Estimates for ideal, clean interfaces

Within ML-estimated r2SCAN+rVV10, a film of cubic HfW2(110) on tetragonal Hf5Te4(100) is found to have a work of separation of 2.23 J/m². a film of cubic La(111) on tetragonal Mo5Si3(110) was studied in ML-estimated r2SCAN+rVV10, where its work of separation equals 3.05 J/m². Within ML-estimated r2SCAN+rVV10, P63/mmc Ti3SiC2(0001) on R-3m TlErS2(0001) (remark: this method failed a lab check: work of separation) is found to have a work of separation of 1.53 J/m². Within ML-estimated r2SCAN+rVV10, Cmcm NiB(111) on Pnma TiSi(001) is found to have a work of separation of 2.76 J/m². Within ML-estimated r2SCAN+rVV10, I4/mmm TiGa3(101) on Pm-3m PrHg(100) is found to have a work of separation of 2.66 J/m². P4/mmm MnPt(110) on Fd-3m TiW(111) [bcc (111)] was studied in ML-estimated r2SCAN+rVV10, where its work of separation equals 4.25 J/m². a film of monoclinic ScNbO4(010) on hexagonal GaN(10-10) was studied in ML-estimated r2SCAN+rVV10, where its work of separation equals 1.91 J/m². a film of hexagonal FeSn(10-10) on cubic Au(111) was studied in ML-estimated r2SCAN+rVV10, where its work of separation equals 2.17 J/m². a film of orthorhombic MoP2(111) on tetragonal Pd4Se(110) was studied in ML-estimated r2SCAN+rVV10, where its work of separation equals 3.07 J/m². a film of orthorhombic ScGe2(021) on tetragonal Nb5Se4(100) was studied in ML-estimated r2SCAN+rVV10, where its work of separation equals 1.11 J/m². Within ML-estimated r2SCAN+rVV10, a film of tetragonal Cr5B3(112) on tetragonal TiAl3(001) is found to have a work of separation of 4.38 J/m². Within ML-estimated r2SCAN+rVV10, Rh(111) bonded to InTaO4(−111) (remark: this method failed a lab check: a work of adhesion's change between two substrates) is found to have a work of separation of 1.47 J/m².